Estimated by a model fitted to DFT

With ML-estimated r2SCAN+rVV10, we obtain for YH₂(111) (Fm3̄m) with an YIr₂(111) (Fd3̄m) overlayer a work of separation of 2.36 J/m².